MgAg/GaN(10-10) | ML-DFT-r2SCAN | γ$_{int}$: 0.9 J/m²
La8B3PtN10 (C2/m) | ML-DFT-r2SCAN | E$_{f}$: -1.5 eV/atom
a-Al$_{2}$O$_{3}$ with a Lu$_{3}$Fe overlayer, with 7 interfacial O atoms per nm² | ML-DFT-r2SCAN (remark: a learned potential made the glass; this method failed a lab check) | effective gate work function φ$_{m}$,eff: 3.2 eV
PtCo$_{2}$V (I-4m2) | ML-DFT-r2SCAN | predicted electronic band gap: 0.0 eV
InP/In$_{0.4375}$Ga$_{0.5625}$As$_{0.75}$P$_{0.25}$ heterojunction, (001) orientation, at the in-plane lattice constant of InP | ML-HSE06 + spin-orbit coupling (remark: this method failed a lab check) | E$_{v}$(InP) - E$_{v}$(In$_{0.4375}$Ga$_{0.5625}$As$_{0.75}$P$_{0.25}$): -0.4 eV
Ta$_{2}$Sr$_{4}$O$_{9}$ (P2$_{1}$/c), at 300 K | ML-DFT-r2SCAN | lattice thermal conductivity without isotope scattering: 1.7 W/m·K
Y(0001) on N-terminated TaN(10−12) (tungsten carbide structure) | ML-r2SCAN+rVV10 (remark: this method failed a lab check) | work of separation: 3.6 J/m²
I41md TaP(001) on Pnma CaSc2O4(001) | ML-r2SCAN+rVV10 with HSE06 band edges (remark: this method failed a lab check) | n-type Schottky barrier: 1.1 eV
non-crystalline (CaO)$_{0.81}$(Al$_{2}$O$_{3}$)$_{0.19}$ | ML-r2SCAN with HSE06's shift (remark: a learned potential made the glass; this method failed a lab check) | predicted E$_{g}$ (Tauc): 4.9 eV
BaP$_{8}$ (P-1), O$_{P}$ center | ML-DD-RSH-CAM (remark: further charges may be stable) | (+/0) charge transition level above the VBM: 0.5 eV
BiAu(PO4)2 (P21/m) | ML-DFT-r2SCAN | E$_{f}$: -1.7 eV/atom
monolayer MoSSe (S side down) supported on Ti$_{3}$C$_{2}$Cl$_{2}$ | ML-r2SCAN+rVV10 | energy per unit area to separate the interface into unrelaxed slabs: 0.3 J/m²
P63/mmc Tm(10-10) on C2/c GdNbO4(010) | ML-r2SCAN+rVV10 with HSE06 band edges (remark: this method failed a lab check; 4f levels left out) | n-type Schottky barrier: 0.6 eV
ReFr$_{2}$Na$_{3}$O$_{6}$ (C2/m) | ML-DFT-r2SCAN | predicted electronic band gap: 2.5 eV
SrP2SnO6 (R3) | ML-DFT-r2SCAN | effective hole mass: 2.0 m_0
TiNdO$_{2}$N (Pc), (010) surface plane | ML-DFT-r2SCAN | E$_{ads}$(O) from r2SCAN: 1.1 eV
Ir$_{2}$Zr$_{2}$Ba$_{5}$N$_{7}$ (Aea2), (010) surface plane | ML-DFT-r2SCAN | workfunction: 1.9 eV
amorphous Si79Mg13Ta8 oxide | an ML model of a learned potential | mass density (ρ): 2.7 g/cm³
monolayer PtTe2 on Ru(0001) | ML-r2SCAN+rVV10 with HSE06 band edges (remark: this method failed a lab check) | n-type Schottky barrier: 1.0 eV
Ta2Ti4B9 (P-3m1) | ML-DFT-r2SCAN | bulk modulus B$_{0}$: 266 GPa
Pnma IrGe(001) on P-3m1 CaCd2Sb2(10-11) | ML-r2SCAN+rVV10 with HSE06 band edges (remark: this method failed a lab check) | n-type Schottky barrier: 0.5 eV
Au$_{6}$Pt$_{4}$Ni$_{2}$Ta$_{3}$ (P-4m2) | ML-PBEsol + spin-orbit coupling | ρ(300 K): 35 micro-ohm cm
a-SiO$_{2}$ with a Ti$_{3}$Y overlayer | ML-DFT-r2SCAN (remark: a learned potential made the glass; this method failed a lab check) | effective gate work function φ$_{m}$,eff: 3.3 eV
Ag(111) on LiTaO$_{3}$(10−10) (lithium niobate structure) | ML-r2SCAN+rVV10 with HSE06 band edges | n-type Schottky barrier: 1.5 eV